Rough figures, taken from calculations and perturbed at random.

The table lists the approximate r2SCAN barrier to migration in the [0 0 1] direction for vacancy-mediated tin diffusion on the germanium sublattice in GeO2 (P42/mnm, rutile, q = -4) as 3.31 eV.
Evaluating the migration barrier in the (0 1 0) plane for vacancy-mediated zirconium diffusion on the hafnium sublattice in HfO2 (Pca21, polar orthorhombic, q = -4) (remark: The r2SCAN search in 96 sites also met a path whose top is at only about 2.3 eV) with approximate r2SCAN gives about 2.70 eV.
The approximate HSE06 value of the migration energy (E_m) for three-dimensional transport for Ru_i diffusion in InP (q = 0, unpaired electrons: 2) is about 0.51 eV.
For Nb migration by the vacancy mechanism in HfO2 (P21/c, monoclinic, on Hf's site, paired with a vacancy of Hf, charge -3), the barrier to migration in the [0 0 1] direction expected from approximate HSE06 is about 3.9 eV.
Evaluating the migration energy (E_m) for three-dimensional transport for S migration by the interstitial mechanism in BN (F-43m, zinc-blende, charge 0) with approximate r2SCAN gives 4.83 eV.
Using approximate HSE06, we find that the barrier to migration in the [0 1 0] direction for Co_i diffusion in Ga2O3 (C2/m, β-phase, q = +1, unpaired electrons: 2) is 0.02 eV.
For Sc migration by the vacancy mechanism in TiO2 (I41/amd, anatase, on Ti's site, paired with a vacancy of Ti, charge -5) (remark: The guest and the vacancy have formal charges of one sign, so they may repel, and be kept together only by the definition), the migration barrier in the (1 0 -1) plane expected from approximate r2SCAN is about 2.13 eV.
Estimated migration barrier in the (1 0 0) plane for C_i diffusion in ZrO2 (P21/c, monoclinic, q = -2) (approximate r2SCAN): about 1.40 eV.
Density functional theory with approximate HSE06 puts the barrier to migration in the [0 0 1] direction for Be_i diffusion in SnO2 (P42/mnm, rutile, q = +2) at about 0.76 eV.
The approximate r2SCAN number for the migration barrier in the (0 0 1) plane of C migration by the vacancy mechanism in AlN (P63mc, wurtzite, on N's site, paired with a vacancy of N, charge 0) is 4.77 eV.
Next is Zn migration by the interstitial mechanism in Cu2O (Pn-3m, cuprite, charge +2) (remark: In r2SCAN a form with the displaced host atom further from the guest, or the host further rearranged, lies up to 0.1 eV below the lowest compact form; The lowest form's or the saddle's largest moves, in the smaller cell and then in HSE06, add up to over 0.8 Å, so HSE06's value is less sure), where approximate r2SCAN puts the migration energy (E_m) for three-dimensional transport at about 0.05 eV.
Note on vacancy-mediated sodium diffusion on the calcium sublattice in CaF2 (Fm-3m, fluorite-type, q = -3) (remark: The guest and the vacancy have formal charges of one sign, so they may repel, and be kept together only by the definition): migration energy (E_m) for three-dimensional transport with approximate HSE06 is about 1.44 eV.
The approximate r2SCAN data give the migration energy (E_m) for three-dimensional transport for Cl_i diffusion in Si (q = +1) (remark: The program warned of excitonic_instability at the lowest form or on the highest hop, so an electronic state may not be the lowest; At the highest saddle the closed shell isn't the lowest electronic state) as about 2.5 eV.
The migration energy (E_m) for three-dimensional transport for vacancy-mediated phosphorus diffusion on the arsenic sublattice in GaAs (q = +1), according to approximate r2SCAN, is 2.24 eV.
